Estimated by a model fitted to DFT

orthorhombic Cu2SnTe3 (010)/cubic Gd3Ga5O12 (110) interface by ML-predicted r2SCAN+rVV10 (remark: this method failed a lab check: work of separation) → ideal work of separation 0.66 J m⁻²
hexagonal NbB2 (0001)/tetragonal ZnGeAs2 (101) interface by ML-predicted r2SCAN+rVV10 (remark: this method failed a lab check: work of separation) → ideal work of separation 2.76 J m⁻²
monoclinic MoO2 (10-1)/antiperovskite Na3OCl (110) interface by ML-predicted r2SCAN+rVV10 (remark: this method failed a lab check: work of separation) → ideal work of separation 0.67 J m⁻²
P-6m2 TaN(10-10) on P63/mmc MoS2(0001) by ML-predicted r2SCAN+rVV10 (remark: this method failed a lab check: work of separation) → ideal work of separation 0.46 J m⁻²
cubic TiIr3 (100)/orthorhombic FeAl3Si2 (001) interface by ML-predicted r2SCAN+rVV10 → ideal work of separation 5.55 J m⁻²
Ru(0001) on CoSi2(111) (fluorite structure) by ML-predicted r2SCAN+rVV10 (remark: this method has passed no lab check, and failed one on pairs that react) → ideal work of separation 4.6 J m⁻²
I4/mmm In(110) on Pnnm NiSb2(110) by ML-predicted r2SCAN+rVV10 → ideal work of separation 1.68 J m⁻²
Pm-3m SrHg(110) on R-3m Sr2NBr(10-14) by ML-predicted r2SCAN+rVV10 (remark: this method failed a lab check: work of separation) → ideal work of separation 0.64 J m⁻²
cubic DyH2 (110)/fcc Al (100) interface by ML-predicted r2SCAN+rVV10 → ideal work of separation 1.29 J m⁻²
I4/m Ti4O5(101) on P4/nmm BiOCl(001) by ML-predicted r2SCAN+rVV10 (remark: this method failed a lab check: work of separation) → ideal work of separation 1.6 J m⁻²
F-43m GaP(110) on Pn-3m Ag2O(110) by ML-predicted r2SCAN+rVV10 → ideal work of separation 1.54 J m⁻²
cubic ZrRh3 (111)/hexagonal Zr (0001) interface by ML-predicted r2SCAN+rVV10 → ideal work of separation 4.91 J m⁻²